Estimates from a network trained on simulations (not simulated directly).

Formula & Method & Remark & Barrier height for electrons going from the semiconductor to the insulator [eV] \\
\hline
amorphous Zn0.8Zr0.2O0.87N0.22 on GaN & ML-r²SCAN with hybrid band edges & a learned potential made the glass; this method failed a lab check & -0.22 \\
a-P0.5Zr0.5O1.37N0.59/GaP interface & ML-r²SCAN with hybrid band edges & a learned potential made the glass; this method failed a lab check & 1.43 \\
amorphous V2O5 on monolayer MoTe2 & ML-r²SCAN with hybrid band edges & a learned potential made the glass; this method failed a lab check & -0.38 \\
a-Si0.9B0.1O0.43N1.01/1L-WSe2 interface & ML-r²SCAN with hybrid band edges & a learned potential made the glass; this method failed a lab check & 1.64 \\
a-La0.9Ga0.1O1.5/GaSb interface & ML-r²SCAN with hybrid band edges & a learned potential made the glass; this method failed a lab check & 2.27 \\
a-Sn0.7Si0.3O1.71N0.19/4H-SiC interface & ML-r²SCAN with hybrid band edges & a learned potential made the glass; this method failed a lab check & -1.16 \\
a-Si0.7Al0.3O1.59N0.18/GaN interface & ML-r²SCAN with hybrid band edges & a learned potential made the glass; this method failed a lab check & 3.69 \\
a-Al0.5Ti0.5O0.7N0.7/4H-SiC interface & ML-r²SCAN with hybrid band edges & a learned potential made the glass; this method failed a lab check & -0.53 \\
a-Al0.5Hf0.5O1.07N0.46/1L-MoTe2 interface & ML-r²SCAN with hybrid band edges & a learned potential made the glass; this method failed a lab check & 1.44 \\
a-Zr0.8Si0.2O2/1L-MoSe2 interface & ML-r²SCAN with hybrid band edges & a learned potential made the glass; this method failed a lab check & 1.51 \\
a-Br0.5Ga0.5O0.91N0.39/InAlAs2 interface & ML-r²SCAN with hybrid band edges & a learned potential made the glass; this method failed a lab check & 0.87 \\
a-Nb0.9Ga0.1O1.75N0.44/GaN interface & ML-r²SCAN with hybrid band edges & a learned potential made the glass; this method failed a lab check & 0.42 \\